These calculated values have been blurred a little, so none is exact

Mo interstitial migration in cuprite cuprous oxide [#224] (2+ charge state) was studied in approximate HSE (remark: The search reached its limit of time before it had tried every likely hop, so a lower path is likelier than usual), where its E_mig for 3D diffusion equals 1.01 eV. Within approximate r²SCAN, Hf migration by the interstitial mechanism in BAs [F-43m] (zinc-blende, charge 0) is found to have an E_mig for 3D diffusion of 2.63 eV. Sn interstitial migration in zircon-type hafnium silicate [#141] (4+ charge state) was studied in approximate r²SCAN, where its ΔEm ([0 0 1] direction) equals 1.62 eV. Mo migration by the interstitial mechanism in Y3Al5O12 [Ia-3d] (garnet, charge +3, unpaired electrons: 3) was studied in approximate HSE, where its E_mig for 3D diffusion equals 1.71 eV. Within approximate r²SCAN, Al migration by the vacancy mechanism in ZrN [Fm-3m] (rock-salt, on Zr's site, paired with a vacancy of Zr) (remark: The lowest form has the vacancy as far from the guest as the definition allows, so they may repel, and be kept together only by the definition) is found to have an E_mig for 3D diffusion of 4.27 eV. Within approximate r²SCAN, Li interstitial migration in wurtzite aluminum nitride [#186] (1+ charge state) is found to have a ΔEm ([0 0 1] direction) of 1.72 eV. Within approximate r²SCAN, Pt interstitial migration in zircon-type ZrSiO4 [#141] (2+ charge state) is found to have a ΔEm ([0 0 1] direction) of 1.12 eV. Within approximate r²SCAN, Pt interstitial migration in zinc-blende ZnSe [#216] (neutral charge state) is found to have an E_mig for 3D diffusion of 0.26 eV. Ni interstitial migration in anatase titanium dioxide [#141] (2+ charge state, unpaired electrons: 2) was studied in approximate r²SCAN, where its E_mig for 3D diffusion equals 0.44 eV. Within approximate HSE, H interstitial migration in bulk 2H-tungsten disulfide [#194] (1- charge state) (remark: r2SCAN's barrier changed by -0.10 eV from the smaller supercell to the larger, so it may not be converged in the cell's size) is found to have a migration energy barrier Em parallel to the (0 0 1) plane of 0.76 eV. Vacancy-assisted diffusion of substitutional Fe on Sc sites in bixbyite scandium oxide [#206] (3- charge state, unpaired electrons: 5) was studied in approximate r²SCAN, where its E_mig for 3D diffusion equals 1.9 eV. Ni migration by the interstitial mechanism in GeO2 [P3121] (α-quartz, charge +2, unpaired electrons: 2) was studied in approximate HSE, where its ΔEm ([0 0 1] direction) equals 0.36 eV. Within approximate HSE, Ti interstitial migration in rhombohedral yttrium oxyfluoride [#166] (2+ charge state, unpaired electrons: 2) (remark: 1 of the search's elastic bands or relaxations gave no result, which could hide a lower path; r2SCAN's barrier changed by +0.44 eV from the smaller supercell to the larger, so it may not be converged in the cell's size; In r2SCAN the search met a form with two or more host atoms on other elements' sites, 3.8 eV under the path's top) is found to have a migration energy barrier Em parallel to the (0 0 1) plane of 4.47 eV. Vacancy-assisted diffusion of substitutional Mg on Co sites in fluorite-type cobalt disilicide [#225] was studied in approximate r²SCAN, where its E_mig for 3D diffusion equals 3.72 eV. As migration by the interstitial mechanism in CaF2 [Fm-3m] (fluorite-type, charge +3) was studied in approximate r²SCAN (remark: 3 of the search's elastic bands or relaxations gave no result, which could hide a lower path; r2SCAN's barrier changed by -0.37 eV from the smaller supercell to the larger, so it may not be converged in the cell's size; The lowest form's or the saddle's largest moves, in the smaller cell and then in HSE06, add up to over 0.8 Å, so HSE06's value is less sure), where its E_mig for 3D diffusion equals 2.29 eV. Sb interstitial migration in wurtzite gallium nitride [#186] (3+ charge state) was studied in approximate r²SCAN (remark: In r2SCAN another form that isn't compact lies up to 0.1 eV below the one that the barrier counts from), where its migration energy barrier Em parallel to the (0 0 1) plane equals 1.37 eV.